A fitted model's guesses for known or invented materials

Calculations on the junction between HgxCd1−xS (x = 0.4375) and Zn0.25Cd0.4375Mg0.3125Se, coherently strained to (001)-oriented InP with ML-HSE06 + SOC (remark: this method failed a lab check) yield a hole barrier from Hg0.4375Cd0.5625S into Zn0.25Cd0.4375Mg0.3125Se of -0.04 eV.
With ML-r2SCAN meta-GGA, we obtain for GdBiO3 (space group No. 40) a bulk modulus B_0 of 65 GPa.
Calculations on SrGa2Sb2 (space group No. 62) with ML-HSE06+D3 yield an estimated band gap of 0.21 eV.
With ML-r2SCAN meta-GGA, we obtain for Gd3ReO8 (space group No. 160) (temperature: 300 K) a κ_lat without phonon-isotope scattering of 2.26 W/(m·K).
With ML-r²SCAN+rVV10, we obtain for C7H10CuN2O6 (space group No. 81) an E_f of -0.53 eV/atom.
With ML-HSE06 + SOC, we obtain for GaAs0.5Sb0.5/In0.5Al0.5Sb on In0.25Al0.75Sb(001) (remark: this method failed a lab check) an electron barrier from GaAs0.5Sb0.5 into In0.5Al0.5Sb of 0.98 eV.
Calculations on Ca2TeSe (space group No. 122) with ML-r²SCAN+rVV10 yield an electron band mass of 0.56 m₀.
With ML-r²SCAN+rVV10, we obtain for Fm-3m BaF2(111) on P2/c GdTaO4(001) (remark: this method failed a lab check) an ideal work of separation of 0.95 J/m^2.
With ML-r2SCAN meta-GGA, we obtain for SrIr2Al5 (space group Immm) a free-carrier plasma frequency of 4.60 eV.
Calculations on CdTi2O2Sb2H6I2 (space group No. 2) with ML-r²SCAN and r²SCAN+rVV10 yield a static relative permittivity of 11.9.
With ML-r²SCAN+U, we obtain for KUTiO5 (space group No. 15) an electron band mass of 3.9 m₀.
With ML-r2SCAN meta-GGA, we obtain for the TiNi–Si (110) interface, with In segregated at the interface an interface energy of 0.16 J/m^2.